Rough figures, taken from calculations and perturbed at random

formula, system, method, remark, binding energy (positive if they attract) (between neutral defects) [eV]
ferroelectric orthorhombic hafnium dioxide, nearest-neighbor Si_Hf–V_Hf pair, approximate HSE06, the host may rearrange around Si_Hf–v_Hf(0); v_Hf(0) can rearrange into a lower defect; the host may rearrange around v_Hf(0); v_Hf can rearrange into a lower defect, 1.66